Properties predicted by machine learning for possibly hypothetical materials (not calculations)

Task: estimate the ML-HSE06 result for the (1 0 1) surface of gamma-boron (from the bulk band edges).
Answer: E_vac − E_VBM 5.18 eV

Q: What does ML-HSE06 give for the (1 1 0) surface of Ga₂AsP in I4̄2d (from the bulk band edges)?
A: The E_vac − E_VBM is 5.49 eV.

Task: estimate the ML-HSE06 result for the (101̄2) surface of Ba₂Rb₂CrO₂S₂ in P3̄ (from the bulk band edges).
Answer: E_vac − E_VBM 2.76 eV

Task: estimate the ML-r2SCAN result for the (011̄2) surface of NaK₂TbV₂O₈ in P3̄m1 (from the bulk band edges) (remark: 4f levels left out).
Answer: E_vac − E_VBM 6.80 eV